1. hafnium titanate (space group I4₁/amd), Oᵢ: ML-r²SCAN with HSE06 band edges (remark: further charges may be stable) (1+/0) donor level above the valence band 1.0 eV
2. La₃HfO₅N (space group P3̄m1): ML-DFT-HSE06 static relative permittivity 30
3. amorphous 46Al₂O₃–54HfO₂ (mol%): ML-r²SCAN+rVV10 (remark: a learned potential made the glass) mass per unit volume 6.0 g/cc
4. FeGa2(AsO4)3 (space group C2), (101) surface: ML-r²SCAN+U E_surf 0.7 J/m2